Estimates, from a fitted model

For each compound: ML-estimated static dielectric constant; ML-estimated volume per atom [Å³ per atom]; ML-estimated band gap [eV]; ML-estimated electronic dielectric constant
Ba2DyTaLa0.0054Ce0.0126Se6.04, 30.6 28.1 1.08 8.0
PtAsSb, 30.0 19.89 0.27 27.6
Sr2NiSn2O7, 13.0 13.61 3.23 3.62
Pr2MnCoO6, 18.1 11.62 1.22 5.6
NaBiMoTeS8, 19.2 24.3 1.39 7.5
Ta2Zn4O9, 14.3 11.49 4.26 4.04
Ba1.92Nd0.04Ce0.04MgGe1.96Si0.04O7, 8.8 16.15 5.21 2.89
BaCS3, 9.4 24.3 3.71 4.17
MnAs4I10O6 (P-1, no. 2), 7.4 30.8 1.89 5.0
Cs0.1K1.9PdCl4, 5.1 29.7 1.89 2.68
TaNiO3 (Pnma), 22.9 10.68 2.66 5.2
Ca0.27Sr0.73MnO3, 40.2 11.23 1.74 6.5
Bi2Ga3.68Fe0.32O9, 17.9 12.97 2.61 4.26
NiPb2O3, 24.9 15.80 1.78 6.3
Na3Nb3B2O12 (P-62m, no. 189), 35.2 11.90 3.74 3.87
NaZr2BO6, 21.3 11.81 5.09 3.59
LiAgMoO4 (Fd-3m, no. 227), 8.5 12.89 3.35 3.94
V0.83Ru0.17O2, 16.1 11.28 0.88 6.6
Ca2YTaO6, 24.7 13.06 4.67 3.98
ScNi2TaO6, 16.4 10.65 3.21 4.52
ScAgSeN (P4/nmm, no. 129), 23.2 16.58 1.18 10.0
Li3InN2, 16.2 10.13 2.12 5.4
Ba3Nd2Ti6Cu3O21, 57 11.99 2.20 5.5
BaCa2O6W, 21.3 14.11 3.67 4.01